# A fitted model's guesses for real and hypothetical materials (not simulated directly)

Formula  Functional  Remark  Mass density ρm [g cm⁻³]
amorphous Ti70Al22Mo8 oxide  ML-r2SCAN+rVV10  a learned potential made the glass  3.96
a-In–Ga–Sn–O (23 at.% In, 10.5 at.% Ga, 5.4 at.% Sn and 61.1 at.% O)  ML-r2SCAN+rVV10  a learned potential made the glass  6.47